Machine-learning estimates.

ML-r2SCAN meta-GGA run on melt-quenched amorphous 87.4HfO2–5.3Al2O3–7.4ZrO2 (mol%) (remark: a learned potential made the glass) finished: static dielectric constant = 19
ML-r2SCAN meta-GGA run on V12NiRu2O24 (P-1) finished: predicted band gap = 0.0 eV
ML-r2SCAN+rVV10 run on monolayer PtS2 on Rh(110) finished: unrelaxed work of separation = 2.3 J/m²
ML-HSE06 hybrid DFT run on RbSr3GaSb2Te2 (P21/c) finished: predicted band gap = 1.4 eV
ML-r2SCAN+rVV10 with HSE06 band edges run on TlInS2 (0001) (P63/mmc)/ZrS3 (001) (P21/m) stack finished: valence offset (film less substrate) = 1.9 eV
ML-RPBE run on Ge7Pd3 (C2/m), (20-3) surface finished: adsorption energy of O by RPBE = 0.3 eV
ML-r2SCAN+rVV10 run on CoAl (110)/NbO (110) interface (remark: this method failed a lab check) finished: work of separation = 3.0 J/m²
ML-r2SCAN meta-GGA run on melt-quenched amorphous Si0.51La0.25Al0.24O0.896N0.573 (remark: a learned potential made the glass) finished: predicted gap with tail states = 3.1 eV
ML-r2SCAN meta-GGA run on RbTaAs2O6(As2O7) (P212121), neutral Rb vacancy, Rb-rich finished: formation energy = 6.7 eV
ML-r2SCAN+rVV10 run on PdGe (111) (Pnma)/Ca2PI (10-14) (R-3m) junction, lattice match 4 (remark: this method failed a lab check) finished: work of separation = 1.1 J/m²
ML-HSE06 hybrid DFT run on Zn5Si2P (I4/mcm) finished: predicted band gap = 0.0 eV
an ML model of a dielectric-dependent hybrid + spin-orbit coupling run on Sr0.5Pb0.5TiO3/BaSn0.25Ti0.75O3 interface, strained to Ba0.5Pb0.5Ti0.25Ge0.75O3 (001) (remark: this method failed a lab check) finished: electron barrier from the first layer into the second = -0.2 eV
ML-DD-r2SCANH with spin-orbit coupling run on SnPbSe4 (I-42m) finished: predicted band gap = 0.8 eV
ML-r2SCAN+rVV10 run on La4PrP5 (I4/m) (remark: 4f levels left out) finished: predicted band gap = 0.0 eV
ML-HSE06 hybrid DFT run on Sr2YGa3HfSi2O14 (C2) finished: electronic permittivity = 3.1
ML-r2SCAN+rVV10 with HSE06 band edges run on Au (100)/single-layer PbI2 (remark: this method failed a lab check) finished: electron barrier = 0.2 eV